Machine-learning estimates, not calculations

{"formula": "R-3m PtTe(0001) on Pm-3m BaNbO3(100)", "xc": "surrogate r2SCAN+rVV10", "ideal work of separation (W_sep) [J/m²]": 1.19}
{"formula": "Sr3SiO(100) (Pnma) on a MgTa2O6(101) (P42/mnm) substrate", "xc": "surrogate r2SCAN+rVV10", "ideal work of separation (W_sep) [J/m²]": 0.95}
{"formula": "P63/mmc NiSb(10-10) on R-3m RbLaS2(10-14)", "xc": "surrogate r2SCAN+rVV10", "remark": "this method failed a lab check: work of separation", "ideal work of separation (W_sep) [J/m²]": 0.43}
{"formula": "Sb(0001) bonded to quartz-type GeO2(0001)", "xc": "surrogate r2SCAN+rVV10", "remark": "this method failed a lab check: a work of adhesion's change between two substrates", "separation work [J/m²]": 0.27}
{"formula": "TiW(111) (Fd-3m) [bcc (111)] on a Zr3Al3C5(0001) (P63/mmc) substrate", "xc": "surrogate r2SCAN+rVV10", "ideal work of separation (W_sep) [J/m²]": 3.27}
{"formula": "Sr2SnS4(100) (Ama2) on a Cu2GeS3(010) (Cc) substrate", "xc": "surrogate r2SCAN+rVV10", "ideal work of separation (W_sep) [J/m²]": 0.72}
{"formula": "I4/mcm W5Si3(110) on Pmn21 Cu2ZnSiS4(010)", "xc": "surrogate r2SCAN+rVV10", "remark": "this method failed a lab check: work of separation", "ideal work of separation (W_sep) [J/m²]": 1.49}
{"formula": "R-3m KErS2(0001) on F-43m ZnSe(110)", "xc": "surrogate r2SCAN+rVV10", "ideal work of separation (W_sep) [J/m²]": 0.23}
{"formula": "P-6m2 TaN(10-10) on Pa-3 PtAs2(110)", "xc": "surrogate r2SCAN+rVV10", "remark": "this method failed a lab check: work of separation", "ideal work of separation (W_sep) [J/m²]": 0.97}
{"formula": "Ca3SnO(110) (Pm-3m) on a CsCl(110) (Pm-3m) substrate", "xc": "surrogate r2SCAN+rVV10", "ideal work of separation (W_sep) [J/m²]": 0.41}
{"formula": "V2AlC(0001) (P63/mmc) on a LaBi(100) (Fm-3m) substrate", "xc": "surrogate r2SCAN+rVV10", "ideal work of separation (W_sep) [J/m²]": 2.28}
{"formula": "Pm(0001) (P63/mmc) on an OsAl2(001) (I4/mmm) substrate", "xc": "surrogate r2SCAN+rVV10", "remark": "this method failed a lab check: work of separation", "ideal work of separation (W_sep) [J/m²]": 2.98}
{"formula": "As(0001) (R-3m) on a LiBr(100) (Fm-3m) substrate", "xc": "surrogate r2SCAN+rVV10", "remark": "this method failed a lab check: work of separation", "ideal work of separation (W_sep) [J/m²]": 0.23}
{"formula": "Ni(001) on BaO(110) (rock salt structure)", "xc": "surrogate r2SCAN+rVV10", "remark": "this method failed a lab check: a work of adhesion's change between two substrates", "separation work [J/m²]": 1.44}
{"formula": "YAlO3(100) (Pnma) on a BiVO4(010) (C2/c) substrate", "xc": "surrogate r2SCAN+rVV10", "ideal work of separation (W_sep) [J/m²]": 1.57}
{"formula": "CuAl(10-1) (C2/m) on a LuMg(110) (Pm-3m) substrate", "xc": "surrogate r2SCAN+rVV10", "ideal work of separation (W_sep) [J/m²]": 2.68}
{"formula": "HfIr3(100) (Pm-3m) on a Pt(111) (Fm-3m) substrate", "xc": "surrogate r2SCAN+rVV10", "ideal work of separation (W_sep) [J/m²]": 5.59}
{"formula": "I4/mcm Mo5Si3(110) on Pm-3m Ca3BiN(110)", "xc": "surrogate r2SCAN+rVV10", "remark": "this method failed a lab check: work of separation", "ideal work of separation (W_sep) [J/m²]": 1.77}
{"formula": "Nb3Ge(111) (Pm-3n) on an Ag2BaS2(0001) (P-3m1) substrate", "xc": "surrogate r2SCAN+rVV10", "remark": "this method failed a lab check: work of separation", "ideal work of separation (W_sep) [J/m²]": 2.57}
{"formula": "Nb2B3(010) (Cmcm) on a RbLuO2(0001) (R-3m) substrate", "xc": "surrogate r2SCAN+rVV10", "remark": "this method failed a lab check: work of separation", "ideal work of separation (W_sep) [J/m²]": 0.35}
{"formula": "PtIn2(110) (Fm-3m) on a TiO2(101) (I41/amd) substrate", "xc": "surrogate r2SCAN+rVV10", "remark": "this method failed a lab check: work of separation", "ideal work of separation (W_sep) [J/m²]": 0.58}
{"formula": "LaInO3(100) (Pnma) on a BiInO3(010) (Pna21) substrate", "xc": "surrogate r2SCAN+rVV10", "ideal work of separation (W_sep) [J/m²]": 2.25}
{"formula": "In(001) (I4/mmm) on a TiSi2(001) (Fddd) substrate", "xc": "surrogate r2SCAN+rVV10", "ideal work of separation (W_sep) [J/m²]": 1.59}
{"formula": "HfSi(001) (Pnma) on a RbCl(100) (Fm-3m) substrate", "xc": "surrogate r2SCAN+rVV10", "remark": "this method failed a lab check: work of separation", "ideal work of separation (W_sep) [J/m²]": 0.46}
{"formula": "P42/mnm SnO2(100) on C2/m As2Te3(201)", "xc": "surrogate r2SCAN+rVV10", "ideal work of separation (W_sep) [J/m²]": 0.31}
{"formula": "ThNi2(10-11) (P6/mmm) on a LaTaO4(001) (P21/c) substrate", "xc": "surrogate r2SCAN+rVV10", "remark": "this method failed a lab check: work of separation", "ideal work of separation (W_sep) [J/m²]": 1.65}
{"formula": "TiSe2(0001) (P-3m1) on an AuSn(10-11) (P63/mmc) substrate", "xc": "surrogate r2SCAN+rVV10", "ideal work of separation (W_sep) [J/m²]": 0.7}
{"formula": "P63/mmc V2AlC(0001) on Fm-3m SrTe(100)", "xc": "surrogate r2SCAN+rVV10", "remark": "this method failed a lab check: work of separation", "ideal work of separation (W_sep) [J/m²]": 1.31}
{"formula": "TiO(001) (C2/m) on a Zr(0001) (P63/mmc) substrate", "xc": "surrogate r2SCAN+rVV10", "ideal work of separation (W_sep) [J/m²]": 2.81}
{"formula": "Pnma Ir2Si(001) on R-3c LaAlO3(10-14)", "xc": "surrogate r2SCAN+rVV10", "remark": "this method failed a lab check: work of separation", "ideal work of separation (W_sep) [J/m²]": 1.84}
{"formula": "Fm-3m Au(110) on P4/mbm Nb3B2(111)", "xc": "surrogate r2SCAN+rVV10", "ideal work of separation (W_sep) [J/m²]": 3.59}
{"formula": "Fd-3m SrPd2(111) on C2/m NbSb2(10-1)", "xc": "surrogate r2SCAN+rVV10", "ideal work of separation (W_sep) [J/m²]": 1.85}